| Compound | Symmetry | Functional | Remark | Predicted band-gap energy [eV] |
|---|---|---|---|---|
| NdSe3 | Cmcm | ML-HSE | 4f levels left out | 0.00 |
| Rb2RaPa2O7 | I4/mmm | ML-HSE | - | 4.94 |
| Sr8Fe8Se3S21 | #156 | ML-HSE | - | 0.55 |
| GaTiSe3 | #11 | ML-HSE | - | 1.01 |
| Sr2Ga2S5 | #150 | ML-G0W0 with spin-orbit coupling | - | 3.60 |
| magnesium diarsenate | #14 | ML-HSE | - | 5.36 |
| AgTaSrS4 | #74 | ML-HSE | - | 1.08 |
| Ac5Ge3N | #140 | ML-HSE | - | 0.00 |
| C16H22Ag3S2O20P4 | #2 | ML-HSE | - | 3.58 |
| KCdAg3C2O7 | #15 | ML-HSE | - | 2.57 |
| PbHfS4 | #13 | ML-DD-r2SCANH with spin-orbit coupling | - | 1.19 |
| Cs2KRbCl4 | #5 | ML-GW (G0W0@r2SCAN) | - | 7.97 |
| LiLaMgSiS4F2 | #142 | ML-HSE | - | 3.65 |
| Ba3SrTi2O8 | I4/mmm | ML-GW (G0W0@HSE06) | - | 4.11 |
| Zn2V3O8 | #166 | ML-HSE | - | 2.43 |
| SnZr11O24 | P1 | ML-HSE | - | 5.18 |
| Hg2MnRhAs2 | #72 | ML-HSE | - | 0.00 |
| K3Bi2(AsO4)3 | #10 | ML-HSE | - | 4.68 |
| Hf2ZrGeO8 | #121 | ML-HSE | - | 6.14 |
| SrCaLu2O5 | #63 | ML-HSE | - | 4.77 |
| Ca2ScAlS5 | #36 | ML-HSE | - | 2.97 |
| AuCu4Cl5 | #82 | ML-HSE06 with spin-orbit coupling | - | 1.70 |
| Ca3P3N7 | #13 | ML-DD-r2SCANH with spin-orbit coupling | - | 5.50 |
| Ba3GeSn4O12 | #160 | ML-HSE | - | 1.84 |
| I19H16BrP | #4 | ML-HSE | - | 1.33 |
| NiSn2O5 | P21/m | ML-HSE | - | 2.38 |
| Hf3O2 | #167 | ML-HSE | - | 0.00 |
| C18H12FNO3 | #2 | ML-G0W0 with spin-orbit coupling | - | 4.31 |
| BiSbSe3 | #10 | ML-HSE | - | 0.67 |
| CdAl3Sb5 | #88 | ML-HSE | - | 1.15 |
| GaS2 | #2 | an ML model of an optimally tuned hybrid with spin-orbit coupling | - | 2.82 |
| La14Sn2Ir7Se2Br4 | #166 | ML-HSE | - | 0.00 |